These calculated values have been blurred a little, so none is exact.

The upper bound on the migration barrier (in all three dimensions) that approximate DFT-r2SCAN assigns to Pt_i diffusion in zircon-type ZrSiO4 (I4_1/amd, tetragonal, q=+2) is about 2.54 eV.
For hexagonal BeO(11-20) covered by trigonal SrMg2Sb2(10-11), we find the approximate r²SCAN+rVV10 with HSE06 band edges valence offset (film less substrate) to be about 5.5 eV.
With approximate HSE06 with spin–orbit coupling, the electron barrier from the first layer into the second for Si0.09375Ge0.90625/Hg0.5Zn0.5S0.75Se0.25 on Ge(110) (remark: this method failed a lab check: barrier for electrons) is -0.6 eV.
The table lists the approximate DFT-r2SCAN segregation energy per defect for a Σ13(134) grain boundary in rhodium with oxygen segregated to interstitial site 2 as -1.37 eV.
Modelling Ge migration by the interstitial mechanism in SnO2 (P42/mnm, rutile, charge +4) with approximate DFT-HSE06, one finds that the migration barrier (along [0 0 1]) is about 0.40 eV.
Within approximate DFT-HSE06, the binding energy (positive if they attract) (Fermi level at the host's own trapped hole's level) for Al on Zr's site next to Mg on Zr's site in monoclinic ZrO2 (P21/c) (remark: the host may rearrange around Al_Zr–Mg_Zr(+2); the host may rearrange around Al_Zr(+1); the host may rearrange around Mg_Zr(+2)) comes to 0.75 eV.
Evaluating the segregation energy at the deepest site for Ta solute in Rh at 550 K with approximate DFT-r2SCAN gives -0.47 eV.
Here the work of separation for cubic CdSe(110) deposited on orthorhombic PtO2(010) is given by approximate r²SCAN+rVV10 as about 1.27 J/m².
The approximate HSE06 with spin–orbit coupling number for the shift of the electron barrier of C substituting for Si in atomic layer 1 of the interface between amorphous Ti0.50Si0.50 and Si (site 1, coordinated by 1 Ti and 4 Si, sample 4) is about 0.08 eV.
In the case of Pt migration by the interstitial mechanism in SnO2 (P42/mnm, rutile, charge +2), the migration barrier (along [0 0 1]) from approximate DFT-HSE06 is about 1.2 eV.
Note that the approximate DFT-HSE06 binding energy (positive if they attract) (between neutral defects) for a pair made of Ga-site Mg and Ga-site Mg in wurtzite gallium nitride is about -0.12 eV.
Checked the approximate DFT-r2SCAN migration barrier (in all three dimensions) for vacancy-mediated Nb diffusion on the Ta sublattice in rock-salt tantalum carbide (Fm-3m, cubic) and got about 5.43 eV.
In approximate r²SCAN with HSE06 band edges, the hole barrier associated with Rh on amorphous SiO2 (remark: a learned potential made the glass; doubtful) is about 4.61 eV.
For the binding energy (positive if they attract) (between neutral defects) of Si on In's site next to Sn on In's site in bixbyite In2O3 (Ia-3), approximate DFT-HSE06 yields about -0.49 eV.
Applied to a pair made of Al-site Zn and Al-site Si in α-alumina (R-3c, rhombohedral), approximate DFT-r2SCAN gives the transition level above valence band (0/-2) as 6.81 eV.
With approximate DFT-HSE06, the migration barrier (within the (0 0 1) plane) for Sn migration by the interstitial mechanism in GaN (P63mc, wurtzite, charge +4) (remark: In r2SCAN a form with the displaced host atom further from the guest, or the host further rearranged, lies up to 0.5 eV below the lowest compact form) is about 2.7 eV.
Approximate r²SCAN+rVV10 with HSE06 band edges predicts the valence offset (film less substrate) for tetragonal HfO2(001) covered by rhombohedral Ga2O3(0001) to be 0.7 eV.
